Ru (0001) (P63/mmc)/Ba5Ta4O15 (0001) (P-3m1) stack by ML-r2SCAN+rVV10 (remark: this method failed a lab check) → work of separation W_sep 0.81 J/m²